Estimates only: a machine-learned model predicted what each named method would give, and no value below is a calculation or measurement. Some random noise has been added.

At the estimated r2SCAN meta-GGA level, the relaxed work of adhesion for the Cr(110)/C-terminated WC(0001) interface after the addition of Zr at a dose of 1.4e15 cm^-2 (remark: not checked against measurements) is 4.94 J m-2.
Applied to Sc at an interstitial site at the Ti0.8B0.2O1.63N0.18/SiGe(001) interface (remark: an idealized interface; a learned potential made the glass), estimated r2SCAN meta-GGA gives the segregation energy (energy change on moving the dopant from inside the semiconductor to its most stable interface site) as -4.9 eV.
We consider ZnO(10-10) coated with Ir(001), with an amount of Cl equivalent to 0.57 ML at the boundary (remark: not checked against measurements), for which the estimated r2SCAN meta-GGA interfacial work of separation (both surfaces relaxed, impurity retained by the one that binds it more strongly) is 0.3 J m-2.
For a system consisting of a vacancy decorated with one Bi and one N on adjacent substitutional sites in diamond cubic Si (Fd-3m) (remark: all defects neutral), the estimated HSE06 hybrid DFT overall binding energy is 4.5 eV.
For the segregation energy (minimum dopant energy over interface sites minus its energy within the semiconductor) of ErGa3 on Ge(001) with an interstitial Cr atom at the interface (remark: an idealized interface), estimated r2SCAN meta-GGA yields about -2.7 eV.
Method: estimated HSE06 hybrid DFT; property: pairwise binding energy; structure: the first-neighbour pair formed by substitutional Ni on the Mo site and one S atom adsorbed on the sheet in 1L-MoSe2 (remark: all defects neutral); value: about 0.7 eV.
Within the estimated HSE06 hybrid DFT approximation, the binding energy Eb (energy released on pairing) for neutral pair from neutral constituents for the Fe_Si-Mn_Ge complex in zinc-blende Si0.5Ge0.5 (long-range-ordered alloy) takes the value 1.90 eV.
Property: minimum segregation energy (interface minus semiconductor interior, at the most favourable site); system: Sn substituting for Si in the interfacial region of Hf5Sn3/SiGe(001) (remark: an idealized interface); estimated r2SCAN meta-GGA value: about -0.6 eV.
The short answer is that the estimated HSE06 hybrid DFT binding energy (positive if they attract) (between neutral defects) for a complex of a Re substitutional on Ga and vanadium in an interstitial position in InGaZnO₄ (P2/m, an ordered alloy) is about 1.63 eV.
Estimated HSE06 hybrid DFT | As on Ge's site next to interstitial C in diamond-cubic Ge (Fd-3m) | pairing energy (energy cost of separating the pair) for neutral defects | 1.5 eV
System: TiSi2 on Ge(001) with a single F interstitial at the interface (remark: an idealized interface); functional: estimated r2SCAN meta-GGA; minimum segregation energy (interface minus semiconductor interior, at the most favourable site): -2.01 eV.
The value we adopt for the estimated HSE06 hybrid DFT binding energy (positive if they attract) (between neutral defects) of the V_As-F_As associate in zinc-blende gallium(III) arsenide (F-43m) is about 2.0 eV.
This section concerns a Ba–As defect pair (BaGa–AsSb) in gallium antimonide, whose binding energy (positive if they attract) (between neutral defects) in estimated HSE06 hybrid DFT is about 0.48 eV.
With exchange and correlation described by estimated r²SCAN+rVV10, the work of separation (relaxed separated slabs minus the joined interface, per unit area, with the impurity on its preferred side) for the interface between NiAl(110) and Y-terminated YB2(11-21) containing F impurities at 1.2e15 cm⁻² (remark: this method has passed no lab check, and failed one on pairs that react) is 0.6 J m-2.
Next is Au(111) on YOF(0001) with 1.2e15 Cl atoms per square centimetre trapped beneath the film (remark: this method failed a lab check: a work of adhesion's change between two substrates), where estimated r²SCAN+rVV10 puts the relaxed film-substrate work of separation at about 0.5 J m-2.
Estimated r2SCAN meta-GGA puts the segregation energy for Sn on a host lattice site placed at the Ni3Ge-on-Si(001) interface (remark: an idealized interface) at -0.4 eV.
The estimated r2SCAN meta-GGA value of the minimum segregation energy (interface minus semiconductor interior, at the most favourable site) for substitutional In on the Si site at the boundary between Si(001) and a film of TaC (rock salt) (remark: an idealized interface) is -1.64 eV.
Our estimated HSE06 hybrid DFT estimate of the binding energy (positive if they attract) (between neutral defects) for a vacancy–Pd defect pair (V_Al–Pd_Al) in corundum (Al2O3) is about 2.5 eV.
